ML-DFT-r2SCAN predicts that CaZrNb<sub>2</sub>O<sub>8</sub> in P-3m1, trigonal has a volumetric mass density of 3.8 g/cm^3. ML-DFT-r2SCAN gives La<sub>3</sub>Cu<sub>3</sub>Ag in C2/m, monoclinic a volumetric mass density of 7.1 g/cm^3. ML-DFT-r2SCAN gives Ba2GeS4 in P21/m a volumetric mass density of 4.0 g/cm^3. ML-r²SCAN+rVV10 predicts that Ni<sub>5</sub>Se<sub>8</sub> in F-43m, cubic has a volumetric mass density of 6.4 g/cm^3.